Estimates from a network trained on simulations for known or invented materials (not first-principles results).

Formula & Space group & Functional & Largest energy harvesting figure of merit e$_{31}$,f²/ε [GPa] \\
\hline
TeSe3O & P1 & ML-r²SCAN+rVV10 and r²SCAN & 5.91 \\
VLa$_2$O$_7$ & P2$_1$, monoclinic & ML-r²SCAN+U and HSE06 & 1.54 \\
MoF$_4$ & Fdd2, orthorhombic & ML-r²SCAN and HSE06 & 0.34 \\
Cu$_3$TaS$_4$ & P$\bar{4}$3m, cubic & ML-r2SCAN meta-GGA & 0.41 \\
Sb$_4$O$_4$S$_3$ & Amm2, orthorhombic & ML-r2SCAN meta-GGA & 2.77 \\
ZnHfN$_2$ & Pna2$_1$, orthorhombic & ML-r2SCAN meta-GGA & 4.96 \\
Sr$_3$Mo$_2$O$_7$ & Cc, monoclinic & ML-r²SCAN+U and HSE06 & 1.04 \\
CaInSbO & P6$_3$mc, hexagonal & ML-r2SCAN meta-GGA & 2.28 \\
BaAlGaS4 & P2 & ML-r2SCAN meta-GGA & 0.90 \\
Zr$_3$Ni$_4$Sb$_2$P$_2$ & I$\bar{4}$2m, tetragonal & ML-r2SCAN meta-GGA & 0.21 \\
Mn$_2$GaPN$_4$ & I$\bar{4}$, tetragonal & ML-r2SCAN meta-GGA & 3.42 \\
Sr$_3$TiW$_2$O$_9$ & C2, monoclinic & ML-r²SCAN+U and PBEsol+U & 1.42 \\
BaSrMgSbAs & Cmc21 & ML-r²SCAN+rVV10 and r²SCAN & 3.24 \\
Ba3Ra2Mg5F20 & Pm & ML-r2SCAN meta-GGA & 2.72 \\
Ca$_3$In$_2$S$_6$ & C222$_1$, orthorhombic & ML-r²SCAN+rVV10 and r²SCAN & 1.05 \\
RbDySiTe$_4$ & P2$_1$2$_1$2$_1$, orthorhombic & ML-r²SCAN+rVV10 and r²SCAN & 0.10 \\